Surrogate-model predictions for known or invented materials (not first-principles results):

ML-r2SCAN run on Al2GaRhO6 (Ima2, no. 46) finished: electronic contribution to the dielectric constant = 4.33
ML-r2SCAN run on HfSnSb (P-62m, no. 189) finished: estimated electronic band gap = 0.00 eV
ML-r²SCAN+U run on La3VO6 (Cmc21, no. 36) finished: mh = 17.4 m₀
ML-r²SCAN+rVV10 run on Cs4HgSb2 (R-3m, no. 166) finished: formation energy from the elements = -0.58 eV atom⁻¹
ML-r2SCAN run on W8C (Fmm2, no. 42), (101) slab finished: γ_surf = 3.38 J/m^2
ML-HSE06 run on Mo3Se2SO3 (P-3m1) finished: estimated electronic band gap = 1.21 eV
ML-r²SCAN+rVV10 run on germanium dioxide (01-11) (P3121) covered by PdCoO2(0001) (R-3m), coincidence cell 3 (remark: this method failed a lab check) finished: work per unit area to separate the interface into two free surfaces = 2.95 J/m^2
ML-r²SCAN+rVV10 run on B0.82Sr0.18O1.41 glass (remark: a learned potential made the glass) finished: E_form = -2.72 eV atom⁻¹
ML-r²SCAN+U+rVV10 run on YFe2Br8 (Cm) finished: mh = 15.9 m₀
ML-r2SCAN run on Co dissolved in Mo at 650 K finished: free energy change per solute atom on segregation from the bulk to grain boundaries = -1.05 eV
ML-r2SCAN run on MnRh5Al6 (Cmmm), (010) surface finished: vacuum work function = 4.83 eV
ML-r2SCAN run on BaCa2MgSi2O8 (P-3m1, no. 164), at 300 K finished: κ_lat without phonon-isotope scattering = 3.3 W/m·K
ML-r2SCAN run on Os4ZnGa6Ge (P21, no. 4) finished: ε∞ (r2SCAN) = 21.3
ML-r²SCAN on a learned potential's paths run on Hf4Al8As3N9 (P42/mmc), N migration by the vacancy mechanism, path: the easiest finished: activation barrier for hopping = 2.57 eV
ML-r2SCAN run on Si0.8Al0.2O1.9 glass (remark: a learned potential made the glass) finished: estimated bandgap energy with band tails included = 4.99 eV
ML-r²SCAN+rVV10 run on P12H12N2S2 (P21, no. 4) finished: mh = 2.98 m₀
ML-HSE06 run on amorphous Te35Si9Sb12Se44 (remark: a learned potential made the glass) finished: estimated band gap excluding tail states = 1.66 eV
ML-r2SCAN run on Sr6(CP4S16)(PS4) (I-4c2) finished: mh = 7.3 m₀
ML-HSE06 run on KAu3SeS (P3m1), Al on S's site (remark: further charges may be stable) finished: E(0/1-) - E_VBM = 1.12 eV
ML-r2SCAN run on non-crystalline B23Co38Ta39 (remark: a learned potential made the glass) finished: E_form = -0.15 eV atom⁻¹
ML-r²SCAN with HSE06 band edges run on Sr6CaZr(BO3)6 (R-3, no. 148), La on the Ca site (remark: further charges may be stable) finished: E(1+/0) - E_VBM = 4.76 eV
ML-r2SCAN run on HfSr deposited on alumina, interfacial oxygen 7 nm⁻² (remark: a learned potential made the glass) finished: unrelaxed work of separation = 2.36 J/m^2
ML-r²SCAN+rVV10 run on p-dichlorobenzene (C6H4Cl2) (P21/c, no. 14) finished: me* = 3.1 m₀
ML-r2SCAN run on crystalline Mo3VC4 deposited on zirconia (remark: a learned potential made the glass) finished: unrelaxed work of separation = 1.38 J/m^2